Formula, Theory, Schottky barrier Φ_n [eV]
Ca-terminated CaSnO3(010) (orthorhombic perovskite structure) covered by Nb(110), ML-r²SCAN+rVV10 with HSE06 band edges, -0.04
Au(001) on GeO2(101) (rutile structure), ML-r²SCAN+rVV10 with HSE06 band edges, 0.64
YF3(111) (β-YF3 structure) covered by Al(111), ML-r²SCAN+rVV10 with HSE06 band edges, 3.23
YOF(0001) (rhombohedral oxyfluoride structure) covered by Re(0001), ML-r²SCAN+rVV10 with HSE06 band edges, 2.97
BaF2(110) (fluorite structure) covered by AgMg(110), ML-r²SCAN+rVV10 with HSE06 band edges, 2.28
MgF2(101) (rutile structure) covered by W(110), ML-r²SCAN+rVV10 with HSE06 band edges, 3.10
YF3(010) (β-YF3 structure) covered by Fe(110), ML-r²SCAN+rVV10 with HSE06 band edges, 3.59
MgCO3(10−14) (calcite structure) covered by Pt(001), ML-r²SCAN+rVV10 with HSE06 band edges, 3.58
C(111) (diamond structure) covered by Sb(0001), ML-r²SCAN+rVV10 with HSE06 band edges, 3.89
NaTaO3(010) (orthorhombic perovskite structure) covered by TiAl(101), ML-r²SCAN+rVV10 with HSE06 band edges, 0.02
CaWO4(001) (scheelite structure) covered by Os(0001), ML-r²SCAN+rVV10 with HSE06 band edges, 1.57
AlN(10−10) (wurtzite structure) covered by Ni(001), ML-r²SCAN+rVV10 with HSE06 band edges, 3.22